# Learned estimates of DFT results for known or invented materials

ML-r2SCAN meta-GGA run on SmFe4P8 (space group I4/mmm) (remark: 4f moments left out) finished: absolute value of the spin polarization at EF = 8 %
ML-r2SCAN meta-GGA run on Mn2RhN3 (space group Cmcm) finished: absolute value of the spin polarization at EF = 0 %
ML-r2SCAN meta-GGA run on Zr2Fe2C3 (space group C2/m) finished: absolute value of the spin polarization at EF = 0 %
ML-r2SCAN meta-GGA run on Mo2GeO6 (space group C2/m) finished: absolute value of the spin polarization at EF = 1 %
ML-r2SCAN meta-GGA run on YRu (space group C222_1) finished: absolute value of the spin polarization at EF = 2 %
ML-r2SCAN meta-GGA run on ordered V4Ge0.5Si4.5As3 (space group P4mm) finished: absolute value of the spin polarization at EF = 2 %
ML-DFT (PBEsol) run on Au2Fe3Ru (space group P63/mmc) finished: absolute value of the spin polarization at EF = 2 %
ML-r2SCAN meta-GGA run on In18Ga4AgSn2Ir2 (space group C2/m) finished: absolute value of the spin polarization at EF = 3 %
ML-r2SCAN meta-GGA run on GdCuGe (space group P63/mmc) finished: absolute value of the spin polarization at EF = 41 %
ML-r2SCAN meta-GGA run on FePd2Zn3 (space group Pmmm) finished: absolute value of the spin polarization at EF = 1 %
ML-DFT (PBEsol) run on Zr3Zn4Cr (space group R-3m) finished: absolute value of the spin polarization at EF = 1 %
ML-r2SCAN meta-GGA run on NaCu2O3 (space group Pmmn) finished: absolute value of the spin polarization at EF = 1 %